formula  symmetry  system  theory  activation energy for migration [eV]
tetragonal MgSiAs2  #122  V_Mg migration, ion charge: 2, path: the easiest  ML-HSE06 on a learned potential's paths  0.53
rhombohedral ordered LiTa0.125Nb0.875O3  #146  V_Li migration, ion charge: 1, path: the easiest  ML-HSE06 on a learned potential's paths  1.23
tetragonal ZrGeO4  #119  O_i diffusion, path: the easiest  ML-r2SCAN on a learned potential's paths  1.10
SiB4CO6  F-43m  B migration by the vacancy mechanism, charge: 2, path: the easiest  ML-HSE06 on a learned potential's paths  3.17
tetragonal Ba2HfS4 (barium hafnium sulfide)  #139  V_Ba migration, ion charge: 2, path: the easiest  ML-HSE06 on a learned potential's paths  0.93
rhombohedral Zr4VPO10  #146  v_V migration, ion charge: 3, path: the easiest  ML-HSE06 on a learned potential's paths  2.31
cubic Nb-Fe-Rh-Ga compound NbFeRhGa  #216  V_Rh migration, path: the easiest  ML-r2SCAN on a learned potential's paths  1.91
WMoO6  P1  W migration by the vacancy mechanism, charge: 2, path: the easiest  ML-r2SCAN on a learned potential's paths  2.51
cubic Ga2Mn2O7 (gallium manganese oxide)  #227  V_Ga migration, ion charge: 3, path: the easiest  ML-r2SCAN+U on a learned potential's paths  1.68
trigonal NiCoTe2 (nickel cobalt telluride)  #164  Te_i diffusion, path: the easiest  ML-r2SCAN+rVV10 on a learned potential's paths  0.39
NdTm7Cu8Te14Au2  Pmm2  Tm migration by the vacancy mechanism, charge: 1, path: the easiest  ML-HSE06 on a learned potential's paths  1.76
monoclinic Zn3Ge4 (zinc germanide)  #12  V_Zn migration, path: the easiest  ML-r2SCAN on a learned potential's paths  0.53